Estimates, from a fitted model

ML-estimated coefficient of linear thermal expansion [10⁻⁶/K]:
V2W1.25Mo0.75O9 is 7.3
Ce2Fe17Ga2Ru2 is 11
Ni3O8Zn5 is 12
YF4 is 15
Ba3N2 is 16
K3Sr3Sn2I17 is 33
Cd0.45Mg0.55 is 26
Sb2WS6 (space group Cmce) is 14
Sc2SnC is 10
Rh2SiO5 is 6.6